Estimates, from a fitted model

ML-estimated direct band gap [eV]
K₂NdIr₂S₇ 1.69
FeBi₃Se₄Cl₁₀ 1.91
Mg2I6O23 3.37
Ba₂PdC₂ 1.54
Li6Sn2S7 3.50
Na2V4Rh4O17 1.95
NiSO₃ 3.93
Sr₀.₄₅Ca₀.₅₅F₂ 11.73
Bi0.9Sb0.1I3 1.89
HoS₄ 2.40
RuS₀.₇₈₈Se₁.₁₈₂ 1.50
SrLaCuO₃ (#63) 3.37
Na₄Ni₃O₆ 1.57
Be1.94Cd0.06SeS 4.02
SbSe₁₀P₆ 2.07
HgTeO₄ 2.10
Ba₂BiNb₀.₉₂Ta₀.₀₈O₆ 3.05
Ge₆Cl₁₀O₇ 5.63
Eu₂.₄Co₀.₆Ag₂Sn₂Se₈ 1.57
Sn0.9In0.1S 1.29
HfCu2O3 2.63
K₃NaHf₂Ag₂Se₇ 2.17
In₁.₆Sn₀.₄O₃ 3.44
sodium zirconate 5.64
LaBiO₃ 3.42
Sc₂HgS₄ (#227) 1.38
Ag₅Se₂Cl 1.59
Li₃GaAs₂ 1.76
CrSn₂S₄ (#12) 1.10
KAs₅S₈ 2.17
Ba₁₂In₄Te₁₅Se₃ 1.66
Rb₂PdAg₂Se₃ 1.28